Formula & Symmetry & System & Method & Valence band maximum below the vacuum level [eV] \\
\hline
(110) As$_{2}$S$_{2}$Sr$_{5}$ surface & Cmm2, orthorhombic & from the bulk band edges & ML-r²SCAN+rVV10 & 3.34 \\
NaLi3PbO4 & P-1 & (010) surface, from the bulk band edges & ML-HSE06 & 6.12 \\